Estimated by a model fitted to DFT

We ran ML-DFT-HSE06 on Na on Hf's site next to interstitial Be in monoclinic HfO2 in P21/c (remark: shallow levels aren't counted) and found that its transition level above valence band (-1/-3) is 5.25 eV.

When a defect pair of a vanadium interstitial defect and a magnesium vacancy defect in periclase (magnesia) is calculated with ML-DFT-HSE06, the binding energy (positive if they attract) (v_Mg(-2) + vanadium_i(+1) → v_Mg–vanadium_i(-1)) is 2.17 eV.

We ran ML-predicted DFT-HSE06 on a defect pair of a nitrogen interstitial defect and a substitutional tin dopant (N_i–Sn_Ge) in α-germanium and found that its binding energy (positive if they attract) (Fermi level at the valence band's top) is 0.22 eV.

When a defect pair of a manganese interstitial defect and beryllium at the titanium position (Mn_i–Be_Ti) in anatase (titania) is calculated with ML-predicted DFT-HSE06, the binding energy (positive if they attract) (Be_Ti(-2) + Mn_i(+4) → Be_Ti–Mn_i(+2)) is 2.35 eV.